Surrogate-model predictions

At the ML-predicted r2SCAN+rVV10 level, the tetragonal Zr₂Ni(101)/cubic NbRuSb(110) interface (remark: this method failed a lab check: work of separation) shows a work of separation of 3.47 J/m².
According to ML-predicted r2SCAN+rVV10, the Chevrel-phase Mo₃Te₄(101̄1)/rhombohedral Sb₂Te₂Se(0001) interface (remark: this method failed a lab check: work of separation) has a work of separation of 0.28 J/m².
At the ML-predicted r2SCAN+rVV10 level, the hexagonal SrP(101̄0)/orthorhombic Sc₂Te₃(001) interface shows a work of separation of 0.94 J/m².
At the ML-predicted r2SCAN+rVV10 level, the anti-ThCr2Si2-type Gd₂BiO₂(001)/tetragonal Ta₂B(101) interface shows a work of separation of 3.09 J/m².
At the ML-predicted r2SCAN+rVV10 level, Fm-3m GeTe(111) on Pmn21 Cu2ZnSiS4(010) shows a work of separation of 0.4 J/m².
According to ML-predicted r2SCAN+rVV10, the tetragonal Pt₂Si(112)/trigonal CaMg₂Sb₂(0001) interface (remark: this method failed a lab check: work of separation) has a work of separation of 1.66 J/m².
According to ML-predicted r2SCAN+rVV10, the bcc Cs(100)/NaCl-type TbAs(100) interface has a work of separation of 0.68 J/m².
According to ML-predicted r2SCAN+rVV10, the hexagonal YSi₂(112̄0)/cubic RuAl(100) interface has a work of separation of 5.21 J/m².